- Ba4ZrTaZn6Ge8 (space group P31m): ML-r²SCAN ΔH$_{f}$ -0.44 eV per atom
- 1L-MoSi$_{2}$N$_{4}$ on a ZrTe$_{2}$ electrode: ML-r²SCAN+rVV10 unrelaxed W$_{sep}$ 0.28 J m⁻²
- RhSi$_{3}$P$_{2}$ (space group No. 1): ML-r²SCAN G 88 GPa
- La-Si-O-N glass (cation ratio La:Si = 61:39, N/(N+O) = 0.12): an ML model of a learned potential density (d) 5.13 g/cm³
- MnWSrP$_{2}$ (space group No. 119): ML-r²SCAN ΔH$_{f}$ -0.69 eV per atom
- Ru(0001) on LaOBr(001) (matlockite structure): ML-r²SCAN+rVV10 with HSE06 band edges barrier height Φ$_{Bn}$ 1.48 eV
- interface between Tm$_{0.7}$Zr$_{0.3}$Se$_{1.65}$ and Si: ML-r²SCAN with hybrid band edges (remark: a learned potential made the glass; this method failed a lab check; 4f levels left out) conduction band offset (CBO, Tm$_{0.7}$Zr$_{0.3}$Se$_{1.65}$ minus Si) 0.98 eV
- Ge2SiN4 (space group Fd-3m): ML-r²SCAN estimated band-gap energy 3.05 eV
- crystalline WAlC$_{2}$–Al$_{2}$O$_{3}$ interface, interfacial oxygen 4.5 nm⁻²: ML-r²SCAN (remark: a learned potential made the glass; this method failed a lab check) effective workfunction Φ$_{eff}$ 4.10 eV
- Be$_{4}$Y$_{4}$Si$_{2}$Se$_{7}$S$_{7}$ (space group No. 1): ML-r²SCAN low-frequency dielectric constant 14.3
- Sc$_{4}$Ca$_{3}$O$_{9}$(100) surface (space group No. 2), from the bulk band edges: ML-r²SCAN VBM depth below vacuum 5.21 eV
- silver orthoborate (Ag$_{3}$BO$_{3}$) (space group No. 167), substitutional nitrogen impurity at the oxygen site: ML-r²SCAN with HSE06 band edges (remark: further charges may be stable) E(0/−) - E$_{VBM}$ 1.60 eV